Estimates, from a fitted model

# ML-estimated band gap [eV]; ML-estimated bulk modulus K [gigapascals]; ML-estimated enthalpy of formation [eV per atom]; ML-estimated atomic volume Ω [Å³/atom]; ML-estimated Debye temperature [K]
Al$_{0.99}$Cd$_{0.01}$Sb$_{0.99}$S$_{0.01}$ is 1.63 57 -0.25 28.9 286
Pnma GeS$_{0.95}$Te$_{0.05}$ is 1.51 35.8 -0.34 21.2 265
Y0.44Al0.56N is 3.93 152 -1.71 12.59 592
Al$_2$Ag$_2$Bi$_2$O$_3$Br$_8$ is 2.58 19.7 -1.25 27.0 134
Ag$_8$Si$_{0.25}$Ge$_{0.75}$S$_6$ is 1.35 50.0 -0.22 20.1 167
CuYBrO$_2$ is 2.24 54 -2.29 17.13 272
La$_3$W(BrO$_2$)$_3$ is 3.58 83 -3.02 17.25 282
Dy2Ge0.8Si1.2O7 is 6.01 164 -3.33 12.22 481
Li$_2$Si$_{0.3}$Ge$_{1.7}$O$_5$ is 5.79 77 -2.27 11.34 530
InMn$_{0.34}$Ni$_{0.66}$O$_3$ is 1.62 193 -1.68 10.59 447
NaZr$_2$CuS$_5$ is 1.44 58 -1.53 20.6 285
ordered AlGe$_{0.5}$Sn$_{0.5}$S$_3$ is 2.25 29.1 -0.85 23.1 264
Ti$_2$PbS$_2$O$_4$ is 1.79 73 -2.19 15.48 314
HfNi3S8Y2 is 0.77 84 -1.38 18.23 344
Sr$_2$LaPO$_6$ is 6.01 109 -3.37 14.29 423
Mg$_2$AgInO$_4$ is 3.01 138 -2.13 12.15 424
As$_9$Ga$_2$Mg$_9$Na$_3$ is 1.54 43.0 -0.67 23.2 292
Gd2Mn3AsSb3S12 is 1.44 45.7 -0.93 22.0 249
As0.6P1.4S3 is 2.63 12.6 -0.27 24.2 198
PrSm$_{0.85}$Nd$_{0.15}$O$_3$ is 4.69 141 -3.74 15.55 387
CsLiTe is 3.06 16.9 -1.23 35.3 159
Li$_{16}$LaHPt$_2$O$_{13}$ is 2.69 87 -1.98 9.41 508
AgB$_3$As$_2$O$_{10}$ is 3.70 70 -1.89 11.47 442
Al$_{0.08}$Ga$_{0.92}$As is 1.51 74 -0.43 22.6 342
P-1 Ba6Fe4B14O33 is 2.65 67 -2.73 11.96 391
Al$_2$Ge$_{1.54}$Ti$_{0.46}$O$_7$ is 4.67 143 -2.77 12.09 651
LiGa$_{0.8}$Se$_2$Sb$_{0.2}$ is 2.21 36.9 -0.95 23.6 238
CsNa$_8$(N$_7$O$_{12}$)$_3$ is 3.23 20.1 -0.65 13.29 270
K$_{0.8}$Al$_{0.4}$Zn$_{0.2}$Ge$_{1.6}$N$_3$ is 3.48 131 -0.57 13.32 544
In$_{0.66}$AgGa$_{0.34}$Te$_2$ is 1.08 37.1 -0.30 31.6 165
P6$_3$mc In$_{0.78}$Ga$_{0.22}$Sb is 0.30 48.4 -0.15 32.8 212
Sb$_4$H$_2$Se$_{0.3}$S$_{0.7}$O$_{10}$ is 3.05 33.4 -1.38 14.16 250